Estimated by a model fitted to DFT

| compound | symmetry | system | theory | remark | result |
|---|---|---|---|---|---|
| indium gallium zinc oxide | P2/m, No. 10 | Ti–Be complex (Ti_{Ga}–Be_{i}), ordered alloy phase | ML-predicted HSE06 | - | pairing energy for Ti_{Ga}^+1 + Be_{i}^+2 ⇌ (Ti_{Ga}–Be_{i})^+3 (energy cost of separating the pair) -0.69 eV |
| zinc(II) selenide | - | C–O complex (C_{i}–O_{i}) | surrogate HSE06 | - | pairing energy for C_{i}^+1 + O_{i}^0 ⇌ (C_{i}–O_{i})^+1 (energy cost of separating the pair) 0.87 eV |
| GeO2 | P3121 | Sb migration by the interstitial mechanism, α-quartz, charge -1 | ML-predicted r²SCAN | - | migration barrier 0.92 eV |
| beta-gallia | C2/m, No. 12 | B–C complex (B_{Ga}–C_{O}) | surrogate HSE06 | - | pairing energy for neutral pair from neutral constituents (energy cost of separating the pair) 0.41 eV |
| baddeleyite-type hafnium dioxide | - | Be–Mg complex (Be_{Hf}–Mg_{Hf}) | ML-estimated HSE06 | - | pairing energy for Be_{Hf}^-2 + Mg_{Hf}^-2 ⇌ (Be_{Hf}–Mg_{Hf})^-4 (energy cost of separating the pair) -0.53 eV |
| hexagonal lanthanum(III) oxide | - | Ga–P complex (Ga_{La}–P_{O}) | ML-estimated HSE06 | - | pairing energy for Ga_{La}^-2 + P_{O}^-1 ⇌ (Ga_{La}–P_{O})^-3 (energy cost of separating the pair) 0.76 eV |
| Si2N2O | Cmc21 | La on Si's site next to Li on Si's site | ML-predicted HSE06 | - | pairing energy for La_{Si}^0 + Li_{Si}^-1 ⇌ (La_{Si}–Li_{Si})^-1 (energy cost of separating the pair) 1.97 eV |
| beta-Si3N4 | P63/m | interstitial K next to interstitial O | surrogate HSE06 | - | pairing energy for Fermi level in the middle of the gap (energy cost of separating the pair) 2.04 eV |
| zinc-blende InP | F-43m | Ga on In's site next to interstitial H | ML-HSE06 | - | pairing energy for Fermi level at the conduction band minimum (energy cost of separating the pair) 0.22 eV |
| wurtzite AlN | P63mc | B on Al's site next to interstitial Na | ML-predicted HSE06 | - | pairing energy for B_{Al}^0 + Na_{i}^-1 ⇌ (B_{Al}–Na_{i})^-1 (energy cost of separating the pair) 1.16 eV |
| 2H-tungsten(IV) selenide | - | Hf–N complex (Hf_{W}–N_{Se}) | ML-predicted HSE06 | shallow levels aren't counted | (-2/-1) level relative to the valence band maximum 0.83 eV |
| gallium(III) nitride | - | interstitial Br diffusion, 3+ charge state | surrogate r²SCAN | - | migration barrier 1.44 eV |